# Values estimated by a neural network for possibly hypothetical materials

Task: estimate the ML-r2SCAN result for the cobalt bismuth sulfide CoBiS3 (Pnma) (300 K).
Answer: median phonon scattering time for heat-carrying modes 8.6 ps

Task: estimate the ML-r2SCAN result for K2SnTeO6 (P-1) (at 300 K).
Answer: median phonon scattering time for heat-carrying modes 6.3 ps

Task: estimate the ML-r2SCAN result for Sr3CeZr2O9 (P-3m1) (at 300 K).
Answer: median phonon scattering time for heat-carrying modes 1.20 ps

Task: estimate the ML-r²SCAN+U result for Pd(SeO3)2 (P2_1/c) (300 K).
Answer: median phonon scattering time for heat-carrying modes 29.1 ps

Task: estimate the ML-r²SCAN+rVV10 result for the strontium calcium selenide SrCa2Se3 (R32) (300 K).
Answer: median phonon scattering time for heat-carrying modes 11.7 ps

Q: What does ML-r²SCAN+U give for the zinc sulfide Zn6S7 (P-1) (300 K)?
A: The median phonon scattering time for heat-carrying modes is 54 ps.

Q: What does ML-r2SCAN give for Al8C3Se3S3 (P-3) (300 K)?
A: The median phonon scattering time for heat-carrying modes is 28.1 ps.

Q: What does ML-r²SCAN+rVV10 give for the cesium calcium chloride Cs6CaCl8 (Fm-3m) (300 K)?
A: The median phonon scattering time for heat-carrying modes is 8.7 ps.